A fitted model's guesses for possibly hypothetical materials.

- CaZnOS in Pca21: ML-r2SCAN hole mass 1.3 m_e
- NaPr(SeO4)2 in P-1, vacancy on the oxygen sublattice: ML-r2SCAN with HSE06 band edges (remark: further charges may be stable; 4f levels left out) transition level above valence band (+1/0) 1.5 eV
- Ta0.8Hf0.2O2.06N0.23–4H-SiC interface: ML-r2SCAN with hybrid band edges (remark: a learned potential made the glass; this method failed a lab check) electron barrier 0.2 eV
- Ca9Sm2Th3N11 in R-3, (0001) surface: ML-r2SCAN surface energy 0.6 J/m²